ML estimates (not calculations):

Q: What does ML-r²SCAN give for orthorhombic Al<sub>6</sub>Zn<sub>5</sub>Ag (space group Cmmm, No. 65)?
A: The mass density is 5.4 g cm⁻³.

Q: What does ML-r²SCAN+U give for Mn2Fe3Pt(PO4)6 (space group P1)?
A: The K is 118 GPa.

Q: What does ML-r²SCAN give for monoclinic Zn<sub>9</sub>Mg<sub>3</sub>V (space group C2/m, No. 12) (remark: probably metallic, and in good metals electrons carry most of the heat)?
A: The lower limit of lattice thermal conductivity is 0.9 W m⁻¹ K⁻¹.

Task: estimate the ML-r²SCAN and r²SCAN+rVV10 result for trigonal zinc bromide (ZnBr<sub>2</sub>) (space group P-3m1, No. 164).
Answer: refractive index anisotropy (Δn) 0.17

Q: What does ML-r²SCAN+rVV10 give for a-Ti<sub>29.1</sub>K<sub>5.5</sub>Zn<sub>2.2</sub>O<sub>63.2</sub> (remark: a learned potential made the glass)?
A: The mean nearest-neighbour bond distance is 2.12 Å.

Q: What does ML-r²SCAN give for monoclinic Ba<sub>9</sub>As<sub>2</sub>Se<sub>6</sub> (space group C2/m, No. 12)?
A: The estimated direct band gap deformation potential ∂E<sub>g</sub>,dir/∂ln V is 1.8 eV.

Q: What does ML-r²SCAN give for orthorhombic Tm<sub>2</sub>Cu<sub>2</sub>Ra<sub>4</sub>O<sub>9</sub> (space group Fmmm, No. 69)?
A: The θ<sub>D</sub> (from mean phonon frequency) is 463 K.

Q: What does ML-r²SCAN+rVV10 give for trigonal ScYGeTe (space group P3m1, No. 156)?
A: The crystal binding energy relative to isolated atoms is 5.0 eV per atom.

Q: What does ML-r²SCAN+rVV10 give for monoclinic B<sub>2</sub>H<sub>10</sub>N<sub>2</sub>Br<sub>2</sub> (space group C2/m, No. 12)?
A: The splitting of the top two valence bands is 0.08 eV.

Task: estimate the ML-r²SCAN result for orthorhombic AuCuTi (space group Imma, No. 74).
Answer: ε″ (interband, 5 eV) 7.7

Task: estimate the ML-r²SCAN result for orthorhombic In<sub>4</sub>Sc<sub>2</sub>Ga<sub>5</sub> (space group Pbam, No. 55).
Answer: v<sub>t</sub> 2.2 km/s

Q: What does ML-r²SCAN give for orthorhombic Pt<sub>5</sub>CoMn<sub>2</sub> (space group Fmmm, No. 69)?
A: The fraction of incident sunlight absorbed by an opaque specimen is 37 %.

Task: estimate the ML-r²SCAN result for orthorhombic Pt<sub>6</sub>TaMg<sub>5</sub> (space group Cmmm, No. 65).
Answer: unscreened intraband plasma energy 5.0 eV

Task: estimate the ML-r²SCAN+rVV10 result for Ba2CuZrS5 (space group Cmc21).
Answer: Poisson's ratio ν 0.30

Task: estimate the ML-r²SCAN result for Si10AgSbPd7 (space group P-6m2).
Answer: electronic density of states at the Fermi level N(E<sub>F</sub>) 0.31 per eV per atom

Task: estimate the ML-r²SCAN+U+rVV10 result for Ti4H6FeO6 (space group Cm).
Answer: v<sub>l</sub> 7.0 km/s